Learned estimates of DFT results.

## NaTaxNb1−xO3 (x = 0.75)/KTaO3 heterojunction, (001) orientation, at the in-plane lattice constant of NaSbO3
an ML model of a dielectric-dependent hybrid with spin–orbit coupling results
remark: this method failed a lab check
ΔE_v (first layer relative to the second layer): 0.0 eV